Throughout this document, values are a machine-learned model's estimates of what the named functional would produce, not calculations or measurements. Some random noise has been added.

The estimated HSE06 functional places the total binding energy (neutral cluster relative to all its separate neutral parts, positive if bound) for the Sn2B2V cluster in silicon at 3.17 eV.
The estimated HSE06 value of the pair dissociation energy (energy needed to split the neutral pair into isolated neutral defects) for the nearest-neighbour configuration of Y at a site normally held by Si and Cd on a host lattice site in Si is about 1.26 eV.
Estimated HSE06 | the Pd-on-Si substitution paired with one Co atom in place of a host Si atom at nearest-neighbour distance in silicon | binding energy (drop in energy from two distant neutral defects to one neutral pair) | about 0.5 eV
For reference, the estimated HSE06 total binding energy (neutral cluster relative to all its separate neutral parts, positive if bound) for a vacant site bordered by two Zn and one Se in substitutional positions in Si is 6.4 eV.
Checked the estimated HSE06 cumulative binding energy for a vacant site bordered by one N and one Al in substitutional positions in Si (Fd-3m) (remark: all defects neutral) and got 3.85 eV.
Applied to the nearest-neighbour configuration of substitutional Ag on the Si site and a substitutional Cr atom in Si (Fd-3m) (remark: all defects neutral), estimated HSE06 gives the defect-pair binding energy as 0.22 eV.
If you need the interstitial trapping energy (energy before capture minus energy after, neutral charge states throughout) for the defect in Si (Fd-3m) made by adding an extra Ta atom between lattice sites to a monovacancy with four Sb substituted in its first shell, estimated HSE06 gives 1.1 eV.
